GaAs0.8125P0.1875/In0.4375Al0.5625As0.375P0.625 on GaSb(001) by ML-HSE06+SOC (remark: this method failed a lab check) -> valence band discontinuity ΔE_v (positive if higher in GaAs₀.₈₁₂₅P₀.₁₈₇₅) 0.5 eV
In₀.₂₅Al₀.₆₂₅Ga₀.₁₂₅As₀.₆₂₅P₀.₃₇₅/AlAs heterojunction, strained to GaAs₀.₆₂₅P₀.₃₇₅ (001) by ML-HSE06+SOC (remark: this method failed a lab check) -> valence band discontinuity ΔE_v (positive if higher in In₀.₂₅Al₀.₆₂₅Ga₀.₁₂₅As₀.₆₂₅P₀.₃₇₅) 0.1 eV
Si₁₋ₓGeₓ (x = 0.8125)/Ge₁₋ₓSnₓ (x = 0.0625) heterojunction, strained to Ge (001) by ML-HSE06+SOC (remark: this method failed a lab check) -> valence band discontinuity ΔE_v (positive if higher in Si₀.₁₈₇₅Ge₀.₈₁₂₅) -0.3 eV
GaSb/In₀.₁₂₅Al₀.₁₂₅Ga₀.₇₅Sb heterojunction, strained to GaSb (110) by ML-HSE06+SOC (remark: this method failed a lab check) -> valence band discontinuity ΔE_v (positive if higher in GaSb) 0.0 eV
InₓAl₁₋ₓN (x = 0.125)/ZnO heterojunction, strained to GaN (0001) by ML-HSE06+SOC (remark: this method failed a lab check) -> valence band discontinuity ΔE_v (positive if higher in In₀.₁₂₅Al₀.₈₇₅N) -0.5 eV
In0.6875Ga0.3125As/MgS0.25Se0.75 on InP(001) by ML-HSE06+SOC (remark: this method failed a lab check) -> valence band discontinuity ΔE_v (positive if higher in In₀.₆₈₇₅Ga₀.₃₁₂₅As) 1.9 eV
Mg₀.₀₆₂₅Cd₀.₁₂₅Zn₀.₈₁₂₅O/AlₓGa₁₋ₓN (x = 0.5) heterojunction, strained to Al₀.₁₈₇₅Ga₀.₈₁₂₅N (101̄0) by ML-HSE06+SOC (remark: this method failed a lab check) -> valence band discontinuity ΔE_v (positive if higher in Mg₀.₀₆₂₅Cd₀.₁₂₅Zn₀.₈₁₂₅O) 0.5 eV
InₓGa₁₋ₓAs (x = 0.3125)/ZnₓMg₁₋ₓSe (x = 0.875) heterojunction, strained to Al₀.₂₅Ga₀.₇₅P (001) by ML-HSE06+SOC (remark: this method failed a lab check) -> valence band discontinuity ΔE_v (positive if higher in In₀.₃₁₂₅Ga₀.₆₈₇₅As) 1.2 eV
In₀.₃₁₂₅Ga₀.₆₈₇₅As₀.₇₅Sb₀.₂₅/In₀.₂₅Al₀.₇₅As₀.₈₇₅P₀.₁₂₅ heterojunction, strained to InP (001) by ML-HSE06+SOC (remark: this method failed a lab check) -> valence band discontinuity ΔE_v (positive if higher in In₀.₃₁₂₅Ga₀.₆₈₇₅As₀.₇₅Sb₀.₂₅) 0.6 eV
MgSe₁₋ₓTeₓ (x = 0.3125)/InAs₁₋ₓPₓ (x = 0.75) heterojunction, strained to MgSe₀.₆₈₇₅Te₀.₃₁₂₅ (001) by ML-HSE06+SOC (remark: this method failed a lab check) -> valence band discontinuity ΔE_v (positive if higher in MgSe₀.₆₈₇₅Te₀.₃₁₂₅) -0.9 eV
In0.375Ga0.625N/Al0.1875Ga0.8125N on GaN(0001) by ML-HSE06+SOC (remark: this method failed a lab check) -> valence band discontinuity ΔE_v (positive if higher in In₀.₃₇₅Ga₀.₆₂₅N) 0.6 eV
InAs0.4375P0.5625/In0.125Ga0.875As on InP(001) by ML-HSE06+SOC (remark: this method failed a lab check) -> valence band discontinuity ΔE_v (positive if higher in InAs₀.₄₃₇₅P₀.₅₆₂₅) -0.3 eV
GaP/InₓAl₁₋ₓP (x = 0.0625) heterojunction, strained to In₀.₁₂₅Al₀.₈₇₅As (001) by ML-HSE06+SOC (remark: this method failed a lab check) -> valence band discontinuity ΔE_v (positive if higher in GaP) 0.6 eV
GaAs₁₋ₓSbₓ (x = 0.4375)/InₓGa₁₋ₓAs (x = 0.4375) heterojunction, strained to InP (110) by ML-HSE06+SOC (remark: this method failed a lab check) -> valence band discontinuity ΔE_v (positive if higher in GaAs₀.₅₆₂₅Sb₀.₄₃₇₅) 0.3 eV
InₓGa₁₋ₓSb (x = 0.0625)/In₀.₂₅Al₀.₄₃₇₅Ga₀.₃₁₂₅Sb heterojunction, strained to In₀.₂₅Ga₀.₇₅Sb (001) by ML-HSE06+SOC (remark: this method failed a lab check) -> valence band discontinuity ΔE_v (positive if higher in In₀.₀₆₂₅Ga₀.₉₃₇₅Sb) 0.2 eV
InₓAl₁₋ₓAs (x = 0.8125)/Al₀.₄₃₇₅Ga₀.₅₆₂₅As₀.₅₆₂₅Sb₀.₄₃₇₅ heterojunction, strained to InP (001) by ML-HSE06+SOC (remark: this method failed a lab check) -> valence band discontinuity ΔE_v (positive if higher in In₀.₈₁₂₅Al₀.₁₈₇₅As) -0.2 eV